Within ML-r²SCAN, amorphous Si46La38Y16 oxynitride with 28% N (remark: a learned potential made the glass) is found to have a per-atom formation energy of -2.83 eV per atom.

Ge–Se glass (13 at.% Ge and 87 at.% Se) was studied in ML-r2SCAN+D3 (remark: a learned potential made the glass), where its per-atom formation energy equals -0.02 eV per atom.

Within ML-r2SCAN+D3, amorphous Sb16Se15Te69 (remark: a learned potential made the glass) is found to have a per-atom formation energy of 0.04 eV per atom.

Ga–Si–As–Te–S glass (7 at.% Ga, 14 at.% Si, 6 at.% As, 6 at.% Te and 67 at.% S) was studied in ML-r2SCAN+D3 (remark: a learned potential made the glass), where its per-atom formation energy equals -0.34 eV per atom.

AlMgLaSiOx glass (Al:Mg:La:Si = 51:33:11:5) was studied in ML-r²SCAN (remark: a learned potential made the glass), where its per-atom formation energy equals -3.12 eV per atom.

Ge–As–Te–Se glass (28 at.% Ge, 24 at.% As, 17 at.% Te and 31 at.% Se) was studied in ML-r2SCAN+D3 (remark: a learned potential made the glass), where its per-atom formation energy equals -0.01 eV per atom.

Within ML-r²SCAN, amorphous Al37Si36Sr27 oxynitride with 5% N (remark: a learned potential made the glass) is found to have a per-atom formation energy of -3.03 eV per atom.

Within ML-r2SCAN+D3, amorphous As32Ge9Ga39Se20 (remark: a learned potential made the glass) is found to have a per-atom formation energy of -0.31 eV per atom.